Rough figures, taken from calculations and perturbed at random.

Evaluating the grain boundary segregation free energy for Nb in Rh at 650 K with approximate r2SCAN gives about -0.4 eV.
We consider the boron-lithium pair (BGa–LiGa) in wurtzite gallium nitride (P6₃mc) (remark: the host may rearrange around B_Ga–Li_Ga(+2); the host may rearrange around B_Ga–Li_Ga(+1)), for which the approximate r2SCAN trap level Et − Ev (+2/+1) is about -0.5 eV.
The ΔE_seg (deepest site) that approximate r2SCAN assigns to the Os impurity in Ir at T = 400 K is about 0.1 eV.
Approximate r2SCAN ΔE_seg (deepest site) for Hg in Ta at 450 K: -0.39 eV.
Note on substitutional S on Si site 1 (1 Ge and 3 Si neighbors) in layer 4 of the a-Ti₀.₃₃(Si,Ge)0.67/Si₀.₅Ge₀.₅ interface (sample 4): change in n-type Schottky barrier height with approximate HSE06 with spin–orbit coupling is -0.36 eV.
Evaluating the highest saddle-point energy for solute jumps for diffusion of the N_S-V_S complex in hexagonal tungsten disulfide (P6₃/mmc, bulk 2H, +1 charge state) with approximate HSE06 gives about 3.88 eV.
With the approximate r2SCAN functional, the trap level Et − Ev (+2/0) for the calcium-gallium pair (Ca_Ga–Gaᵢ) in wurtzite gallium nitride works out to about 2.68 eV.
We report the approximate HSE06 E_mig for 3D diffusion for Zrᵢ diffusion in cubic ordered Si₀.₅Ge₀.₅ (F-43m, ordered zinc-blende, +1 charge state, unpaired electrons: 3) (remark: If the spin changes on the way, to 1 unpaired electrons, the barrier in r2SCAN could be as low as 1.99 eV; If the spin changes on the way, to 1 unpaired electrons, the barrier in HSE06 could be as low as 2.05 eV) as 2.73 eV.
The approximate r2SCAN result for the energy of segregation per defect of a (10-11) grain boundary in Ru with C at interstitial sites 1 and 3 is about -0.50 eV.
With exchange and correlation described by approximate r2SCAN (VASP, unrelaxed, cells: 4, k points: 2), the segregation energy relative to the bulk for the P-doped a-Ti₀.₅₀(Si,Ge)0.50/Si₀.₅Ge₀.₅ interface (sample 3, dopant on Si site 1 in layer 1, coordination 1 Ti + 1 Ge + 2 Si) is about -1.3 eV.
Approximate HSE06 puts the metastable trap depth Ec − Et (-3/-4) for the carbon-vacancy pair (CO–VO) in ferroelectric orthorhombic hafnium oxide at about 0.19 eV.
Checked the approximate dielectric-dependent hybrid with spin–orbit coupling valence band offset (β-AlIn₀.₂₅Ga₀.₇₅O₃ relative to β-Al₁.₅In₀.₅O₃) for the interface of β-AlIn₀.₂₅Ga₀.₇₅O₃ with β-Al₁.₅In₀.₅O₃ (substrate: β-Ga₂O₃(001)) (remark: this method failed a lab check: barrier for holes) and got about 0.13 eV.
For a crystalline tantalum carbide/a-HfSiO₄ stack, interfacial oxygen 2 nm⁻² (remark: a learned potential made the glass), the unrelaxed W_sep expected from approximate r2SCAN is 2.8 J/m².
For the E_mig for 3D diffusion for Cuᵢ diffusion in monoclinic hafnium oxide (P2₁/c, monoclinic, +2 charge state, unpaired electrons: 1), the approximate HSE06 value is 3.2 eV.
Using approximate HSE06, we find that the 2D migration barrier in the (0 0 1) plane for diffusion of the Ca_Ga-V_Ga complex in hexagonal gallium nitride (P6₃mc, wurtzite, -4 charge state) (remark: The guest and the vacancy have formal charges of one sign, so they may repel, and be kept together only by the definition) is about 2.78 eV.
Our approximate HSE06 with spin–orbit coupling estimate of the change in n-type Schottky barrier height for the Sn-doped a-Hf₀.₅₀Si₀.₅₀/Si contact (sample 2, dopant on Si site 1 in plane 4, with 4 Si neighbors) is 0.0 eV.
